crystal & theory & remark & ideal work of separation [J/m2] \\
\hline
Au (111)–LiF (110) interface & ML-r2SCAN+rVV10 & this method failed a lab check & 0.49 \\
Ru (0001)–ZrSi$_{2}$ (111) interface & ML-r2SCAN+rVV10 & this method failed a lab check & 4.22 \\
Sb(0001) on Pd-ended PdCoO2(0001) (delafossite structure) & ML-r2SCAN+rVV10 & this method failed a lab check & 2.73 \\
Tl (0001)–baddeleyite-structured HfO$_{2}$ (001) interface & ML-r2SCAN+rVV10 & this method failed a lab check & 0.54 \\